Learned estimates of DFT results for known or invented materials

Within ML-r²SCAN with HSE06 band edges, Os on O's site in La2O3 (Pnma) (remark: further charges may be stable) is found to have a transition level below conduction band (+1/0) of 1.44 eV.
Within ML-HSE06, a scandium self-interstitial (Scᵢ) in CuScSe₂ (I-42d) (remark: further charges may be stable) is found to have a transition level below conduction band (+1/0) of 0.37 eV.
Oxygen-site fluorine (F_O) in C₂H₅NaO₆P₂Zn (P2₁/c) was studied in ML-HSE06 (remark: further charges may be stable), where its transition level below conduction band (+1/0) equals 2.09 eV.
An oxygen-on-fluorine antisite (O_F) in TiSiOF₆ (P2₁/c) was studied in ML-r²SCAN with HSE06 band edges (remark: further charges may be stable), where its transition level below conduction band (+1/0) equals 4.69 eV.
Calcium-site terbium (Tb_Ca) in CaInF₅ (C2/c) was studied in ML-r²SCAN with HSE06 band edges (remark: further charges may be stable; 4f levels left out), where its transition level below conduction band (+1/0) equals 1.33 eV.
Selenium-site hydrogen (H_Se) in FeMg₂Se₄ (P-1) was studied in ML-DD-RSH-CAM (remark: further charges may be stable), where its transition level below conduction band (+1/0) equals 0.61 eV.
Within ML-r²SCAN with HSE06 band edges, an oxygen self-interstitial (Oᵢ) in ordered Ba₀.₂Ca₀.₈O (C2/m) (remark: further charges may be stable) is found to have a transition level below conduction band (+1/0) of 4.27 eV.
Oxygen-site fluorine (F_O) in Cd₄OS₃ (Pmn2₁) was studied in ML-DD-RSH-CAM (remark: further charges may be stable), where its transition level below conduction band (+1/0) equals 0.08 eV.
Within ML-r²SCAN with HSE06 band edges, Zr on Y's site in YSi3N5 (P212121) (remark: further charges may be stable) is found to have a transition level below conduction band (+1/0) of 1.89 eV.
Within ML-r²SCAN with HSE06 band edges, a tellurium-on-bismuth antisite (Te_Bi) in BiIn₇Sb₂Te₆ (C2) (remark: further charges may be stable) is found to have a transition level below conduction band (+1/0) of 0.03 eV.
Within ML-r²SCAN with HSE06 band edges, barium-site gadolinium (Gd_Ba) in BaGaSnH (P3m1) (remark: further charges may be stable; 4f levels left out) is found to have a transition level below conduction band (+1/0) of 0.00 eV.
A zinc-on-oxygen antisite (Zn_O) in MgZn₂O₃ (Cc) was studied in ML-DD-RSH-CAM (remark: further charges may be stable), where its transition level below conduction band (+1/0) equals 1.07 eV.
A vacant titanium site (Va_Ti) in K₂Ca₆Ti₄O₁₅ (P2/c) was studied in ML-r²SCAN with HSE06 band edges (remark: further charges may be stable), where its transition level below conduction band (+1/0) equals 3.68 eV.
Strontium-site praseodymium (Pr_Sr) in Sr₄As₂O (I4/mmm) was studied in ML-r²SCAN+rVV10 with HSE06 band edges (remark: further charges may be stable; 4f levels left out), where its transition level below conduction band (+1/0) equals 0.00 eV.
Within ML-r²SCAN with HSE06 band edges, B on Zn's site in ZnCN2 (I-42d) (remark: further charges may be stable) is found to have a transition level below conduction band (+1/0) of 1.32 eV.
Selenium-site iodine (I_Se) in beryllium selenide (P6₃/mmc) was studied in ML-DD-RSH-CAM (remark: further charges may be stable), where its transition level below conduction band (+1/0) equals 0.00 eV.